Estimated by a model fitted to DFT

InGaZnO4 (space group P2/m), nearest-neighbor pair of substitutional scandium on the indium sublattice and a K_Zn substitution, an ordered alloy by estimated HSE06 -> binding energy of the neutral pair 0.16 eV
hafnon (HfSiO4), nearest-neighbour configuration of Si on the Hf sublattice and Na occupying one Hf site by ML-predicted HSE06 -> defect-pair binding energy for Na_Hf(-3) + Si_Hf(0) → Na_Hf–Si_Hf(-3) 0.56 eV
alpha-quartz SiO2 (space group P3221), Al on Si's site next to interstitial O by ML-HSE06 -> binding energy evaluated at the conduction band's bottom -1.47 eV
rock-salt MgO, nearest-neighbor pair of Zn substituting for Mg and Nb at a Mg site by ML-HSE06 -> binding energy of the complex formed via Nb_Mg(0) + Zn_Mg(-1) → Nb_Mg–Zn_Mg(-1) 0.57 eV
CuAu-I ordered InGaAs2, Be_i interstitial beside a Nb_Ga substitution, an ordered alloy by ML-predicted HSE06 -> E_B (neutral) 0.47 eV
m-ZrO2, nearest-neighbour configuration of one Hf atom in place of a host Zr atom and the N_i defect by ML-HSE06 -> binding energy (positive if they attract) (Fermi level at mid-gap) 0.03 eV
beta-Ga2O3 (space group C2/m), interstitial Ga next to interstitial vanadium (V, which isn't a vacancy) by ML-hybrid DFT (HSE06) -> binding energy for neutral defects (positive = bound) 0.9 eV
wurtzite GaN (space group P63mc), hydrogen interstitial beside sodium at a gallium site by estimated HSE06 -> energy gain upon Na_Ga(-2) + H_i(+1) → Na_Ga–H_i(-1) 2.24 eV
monoclinic HfO2 (space group P21/c), B on Hf's site next to Zr on Hf's site by ML-predicted HSE06 -> binding energy evaluated at mid-gap 0.09 eV
cuprite Cu2O, N at an interstitial site and substitutional Ga on the Cu site on neighbouring sites by ML-predicted HSE06 -> charge-conserving binding energy for Ga_Cu(+1) + N_i(-1) → Ga_Cu–N_i(0) 1.13 eV
θ-Al2O3, Si in place of one Al atom paired with a Co interstitial by ML-estimated HSE06 -> complex binding energy for total charge +3 -1.14 eV
h-BN, one Be atom in place of a host B atom immediately neighbouring Nb on the B sublattice by estimated HSE06 -> binding energy for E_F pinned at mid-gap 1.33 eV
rhombohedral LaAlO3 (space group R-3c), C_O substitution paired with tantalum substituting for lanthanum by estimated HSE06 -> charge-conserving binding energy for C_O(+6) + Ta_La(+2) → C_O–Ta_La(+8) -0.8 eV
zinc-blende GaAs (space group F-43m), N on As's site next to Sr on Ga's site by estimated HSE06 -> pair binding energy for a Fermi level at mid-gap 0.94 eV
sinoite (Si2N2O), complex of substitutional Sc on the Si sublattice and an extra, interstitial Be atom by surrogate HSE06 -> binding energy of the -1 complex 0.6 eV
rutile SnO2, first-neighbour pair formed by a single Mg atom replacing Sn and an interstitial Na atom by ML-estimated HSE06 -> binding energy (positive if they attract) (Mg_Sn(0) + Na_i(+1) → Mg_Sn–Na_i(+1)) 0.53 eV
wurtzite AlN, Mn on Al's site next to a vacancy of N by surrogate HSE06 -> E_B (neutral) 3.46 eV
rutile GeO₂ (space group #136), pair made of a Ga substitutional on Ge and interstitial vanadium by surrogate DFT-HSE06 -> complex binding energy (Ga_Ge (q = -1) + vanadiumᵢ (q = +2) → (Ga_Ge-vanadiumᵢ) (q = +1), > 0 is attractive) 1.1 eV
zinc-blende CdTe (space group F-43m), nearest-neighbour configuration of substitutional P on the Te site and the N-on-Te substitution by ML-estimated HSE06 -> binding energy with the Fermi level at mid-gap -0.18 eV
diamond-cubic Ge (space group Fd-3m), 1NN complex of the N interstitial with Sb on the Ge sublattice by ML-HSE06 -> pair binding energy at total charge 0 0.57 eV
diamond cubic elemental silicon, vanadium interstitial defect next to a Cl interstitial defect by ML-estimated HSE06 -> binding energy (Cl<sub>i</sub><sup>0</sup> + vanadium<sub>i</sub><sup>0</sup> -> (Cl<sub>i</sub>–vanadium<sub>i</sub>)<sup>0</sup>, energy released on pairing) 1.41 eV
4H-SiC, molybdenum substituting for silicon next to silicon on the carbon site by ML-predicted HSE06 -> binding energy (positive if they attract) (Mo_Si(0) + Si_C(0) → Mo_Si–Si_C(0)) 0.75 eV
diamond (C), complex of substitutional Cr on the C sublattice and S substituting for C by surrogate HSE06 -> complex binding energy, Cr_C(0) + S_C(+2) → Cr_C–S_C(+2) 1.05 eV
B4 ZnO, Na_Zn substitution next to a Cl interstitial by ML-estimated HSE06 -> binding energy (positive if they attract) (Na_Zn(-1) + Cl_i(+1) → Na_Zn–Cl_i(0)) 0.92 eV